Machine-learned estimates follow: all values approximate what the named method would give, and none is a calculation or measurement. Some random noise has been added.

For the 1NN complex of one Ni atom in an interstitial position with W substituting for Si in silicon, the surrogate HSE06 binding energy (drop in energy from two distant neutral defects to one neutral pair) is 2.91 eV.
Surrogate r2SCAN+rVV10 | the Mo(110)/Co-ended FeSi-type CoSi(111) interface after the addition of F at 6.0 atoms per nm² (remark: this method has passed no lab check, and failed one on pairs that react) | impurity-modified work of separation | 1.82 J/m²
Next is a layer of Au(001) on a substrate of CrB-type VB(111) with Mn impurities at 5.7e14 cm⁻² sandwiched between them (remark: this method has passed no lab check, and failed one on pairs that react), where surrogate r2SCAN+rVV10 puts the separation energy per unit area (after relaxation, impurity kept on the side that minimizes the energy) at about 3.7 J/m2.
The surrogate HSE06 number for the neutral-state binding energy of one Se atom in place of a host Si atom and the Co_i defect on neighbouring sites in silicon is 0.7 eV.
